Estimated by a model fitted to DFT

| Compound | Space group | System | Method | Remark | Result |
|---|---|---|---|---|---|
| α-quartz SiO2 | - | Br_O-O_i complex | surrogate HSE06 | shallow levels aren't counted | transition level above valence band (+2/+1) 0.16 eV |
| HfZrO4 | Pc | Ba-on-Hf substitution in the first coordination shell of an extra H atom between lattice sites, an ordered alloy | ML-HSE06 | shallow levels aren't counted | energy of the +2/+1 transition above the valence band top 0.63 eV |